Surrogate-model predictions

Formula  Theory  Remark  Work of separation [J/m²]
hexagonal Ru(10-11) on an orthorhombic CrSBr(001) substrate  ML-estimated r²SCAN+rVV10  this method failed a lab check: work of separation  0.62
orthorhombic PtGe(001) on a tetragonal Li2CN2(100) substrate  ML-estimated r²SCAN+rVV10  this method failed a lab check: work of separation  0.66
rock-salt ThGe(100) on a cubic LaMg(100) substrate  ML-estimated r²SCAN+rVV10  -  1.74
hexagonal WN(0001) on a hexagonal K3P(10-10) substrate  ML-estimated r²SCAN+rVV10  this method failed a lab check: work of separation  1.68